Rough figures, taken from calculations and perturbed at random

{"compound": "ferroelectric orthorhombic HfO2", "system": "N_O substitutional defect and F occupying one O site side by side", "method": "approximate HSE06", "transition level for +4/+2 relative to the VBM [eV]": 1.15}
{"compound": "corundum (Al2O3)", "system": "C on Al's site next to Zr on Al's site", "method": "approximate HSE06", "remark": "C_Al–Zr_Al(-3) has rearranged away from the named sites; the host may rearrange around C_Al–Zr_Al(-3); C_Al–Zr_Al(-4) has rearranged away from the named sites; the host may rearrange around C_Al–Zr_Al(-4)", "transition level above valence band (-3/-4) [eV]": 5.86}